Predictions of a model fitted to DFT for possibly hypothetical materials (not calculations)

Compound & Space group & Theory & Imaginary dielectric function ε$_{2}$ (interband only) at 0.75 eV \\
\hline
hexagonal Rh$_{6}$Co$_{3}$Ta$_{15}$Sr$_{7}$Ba$_{2}$ & #174 & ML-r2SCAN & 35 \\
tetragonal ZnZrPt$_{2}$ & #123 & ML-r2SCAN & 36 \\
LaSc6Ge4 & P-6m2 & ML-r2SCAN & 24 \\
hexagonal PdLaGe & #187 & ML-r2SCAN & 30 \\
monoclinic BiY$_{6}$As$_{3}$Ge$_{2}$ & #12 & ML-r2SCAN & 11 \\
tetragonal Co$_{4}$BaSb$_{6}$ & #121 & ML-r2SCAN & 16 \\
rhombohedral Ti$_{2}$CO & #166 & ML-r2SCAN & 35 \\
CuTeS4 & P2/c & ML-r²SCAN+rVV10 & 13 \\
rhombohedral Ti$_{4}$C$_{3}$ & #160 & ML-r2SCAN & 39 \\
tetragonal InAl$_{5}$O & #123 & ML-r2SCAN & 72 \\
hexagonal SrLuInPPd$_{2}$ & #189 & ML-r2SCAN & 22 \\
orthorhombic Rh$_{2}$Er$_{3}$Ge$_{3}$ & #63 & ML-r2SCAN & 33 \\
rhombohedral Au$_{3}$PtGa$_{2}$BeTi$_{3}$Sc$_{2}$ & #166 & ML-r2SCAN & 40 \\
La5In5Ir2 & C2/m & ML-r2SCAN & 46 \\
hexagonal RhCrCa$_{10}$Sr$_{6}$N & #187 & ML-r2SCAN & 37 \\
Sr4Sc12TeCO4 & C2/m & ML-r2SCAN & 30 \\